# A fitted model's guesses for possibly hypothetical materials (not simulated directly)

ML-r²SCAN gives LaMg11Zn (space group C2/m) a formation energy of -0.08 eV/atom.
ML-r²SCAN predicts that SrNi₅P₂ (space group Immm) has a formation energy of -0.56 eV/atom.
ML-r²SCAN predicts that ScCo₃Sn₂ (space group P3̄m1) has a formation energy of -0.18 eV/atom.
ML-HSE06 gives yttrium aluminum garnet (Y₃Al₅O₁₂) (space group Ia3̄d) a formation energy of -3.42 eV/atom.
ML-r²SCAN gives Mg₂MnNi₃Bi₃ (space group Imm2) a formation energy of -0.16 eV/atom.
ML-r2SCAN+U gives Ba₄CuNiOs₂O₁₂ (space group P23) a formation energy of -2.08 eV/atom.
ML-PBEsol predicts that Hf4Bi3BRu3Pt3 (space group P-4m2) has a formation energy of -0.58 eV/atom.
ML-r²SCAN predicts that Y4In2Cu3H6 (space group P-3) has a formation energy of -0.51 eV/atom.
ML-r²SCAN predicts that WTe₄O₅F₂₀ (space group P1̄) has a formation energy of -2.10 eV/atom.
ML-r²SCAN gives TiFeOsGa (space group P4̄m2) a formation energy of -0.34 eV/atom.
ML-r²SCAN gives Gd₅Tc₂O₁₂ (space group C2/m) a formation energy of -3.10 eV/atom.
ML-r²SCAN predicts that MnWBC (space group Cmcm) has a formation energy of -0.18 eV/atom.
ML-r²SCAN predicts that Ca3SeW6Si8 (space group Pmmm) has a formation energy of -0.38 eV/atom.
ML-r²SCAN predicts that PdRh₂Sb₂ (space group Ibam) has a formation energy of -0.44 eV/atom.
ML-r2SCAN+rVV10 gives NaMoS₂ (space group P3̄c1) a formation energy of -1.06 eV/atom.
ML-rev-vdW-DF2 gives potassium tetraperoxotantalate (K₃Ta(O₂)₄) (space group I4̄2m) a formation energy of -1.57 eV/atom.